Surrogate-model predictions

| compound | space group | case | functional | migration barrier [eV] |
|---|---|---|---|---|
| bixbyite In$_{2}$O$_{3}$ | - | $\mathrm{Ga_{i}}$ migration, singly positive | ML-predicted HSE06 | 0.98 |
| 4H-SiC | - | $\mathrm{In_{i}}$ migration, singly positive | surrogate HSE06 | 2.27 |
| GeO2 | P3121 | C migration by the interstitial mechanism, α-quartz, charge -2 | surrogate HSE06 | 1.81 |
| rhombohedral LaAlO$_{3}$ | - | $\mathrm{Au_{i}}$ migration, singly negative | estimated r²SCAN | 1.13 |
| orthorhombic NiSi | - | vacancy-mediated magnesium diffusion on the silicon sublattice | surrogate r²SCAN | 1.91 |
| α-quartz SiO$_{2}$ | - | $\mathrm{Pt_{i}}$ migration, singly positive | ML-r²SCAN | 0.6 |
| C54 TiSi$_{2}$ | - | vacancy-mediated tin diffusion on the silicon sublattice | surrogate r²SCAN | 1.13 |
| BN | F-43m | Cd migration by the interstitial mechanism, zinc-blende, charge +1 | estimated r²SCAN | 1.32 |
| bixbyite Y$_{2}$O$_{3}$ | - | vacancy-mediated titanium diffusion on the yttrium sublattice, net charge -4 | surrogate r²SCAN | 2.46 |
| fluorite-type CaF$_{2}$ | - | $\mathrm{Ga_{i}}$ migration, singly negative | surrogate HSE06 | 0.74 |
| diamond-cubic C | - | $\mathrm{Sb_{i}}$ migration, singly negative | ML-predicted r²SCAN | 5.99 |
| rutile SnO$_{2}$ | - | $\mathrm{Lu_{i}}$ migration, triply positive | surrogate HSE06 | 1.6 |
| Si2N2O | Cmc21 | Ti migration by the interstitial mechanism, orthorhombic, charge +1 | ML-predicted HSE06 | 0.77 |
| polar orthorhombic HfO$_{2}$ | - | $\mathrm{B_{i}}$ migration, triply negative | surrogate r²SCAN | 1.39 |
| Al2O3 | C2/m | Si migration by the interstitial mechanism, θ-phase, charge +2 | ML-HSE06 | 0.9 |
| diamond-cubic Si | - | vacancy-mediated antimony diffusion on the silicon sublattice, doubly negative | ML-predicted r²SCAN | 1.35 |